Estimates for ideal, clean interfaces

* CaBr2 (100) [Pnnm] with a NaI (110) [Fm-3m] overlayer: ML-r2SCAN+rVV10 work per unit area to separate the interface into two free surfaces 0.36 J/m^2
* AgYTe2 (101) [P-421m] with a BaMg2Bi2 (0001) [P-3m1] overlayer: ML-r2SCAN+rVV10 work per unit area to separate the interface into two free surfaces 0.6 J/m^2
* P4/nmm PbClF(001) on R-3m Sr3V2O8(0001): ML-r2SCAN+rVV10 work per unit area to separate the interface into two free surfaces 0.34 J/m^2
* In (001) [I4/mmm] with a Hf3AlN (001) [Cmcm] overlayer: ML-r2SCAN+rVV10 work per unit area to separate the interface into two free surfaces 2.17 J/m^2
* Fm-3m Cu(111) on Fm-3m Mg2Sn(110): ML-r2SCAN+rVV10 (remark: this method failed a lab check: work of separation) work per unit area to separate the interface into two free surfaces 1.97 J/m^2
* Im-3m V(110) on P-3m1 Sm2O2S(0001): ML-r2SCAN+rVV10 (remark: this method failed a lab check: work of separation) work per unit area to separate the interface into two free surfaces 2.6 J/m^2
* Ag2F (10-10) [P-3m1] with an Ir3Si (001) [I4/mcm] overlayer: ML-r2SCAN+rVV10 work per unit area to separate the interface into two free surfaces 2.07 J/m^2
* TaN (10-10) [P-62m] with a Nb5Si3 (110) [I4/mcm] overlayer: ML-r2SCAN+rVV10 work per unit area to separate the interface into two free surfaces 4.32 J/m^2